A fitted model's guesses (not simulated directly).

When HfO2–BaO–Al2O3 glass (58.6 mol% HfO2, 36.6 mol% BaO, 4.7 mol% Al2O3) is calculated with ML-r2SCAN with HSE06's shift (remark: a learned potential made the glass; this method failed a lab check), the predicted E_Tauc is 5.41 eV.
We ran ML-r2SCAN with HSE06's shift on HfO2–Ga2O3 glass (70.1 mol% HfO2, 29.9 mol% Ga2O3) (remark: a learned potential made the glass; this method failed a lab check) and found that its predicted E_Tauc is 4.95 eV.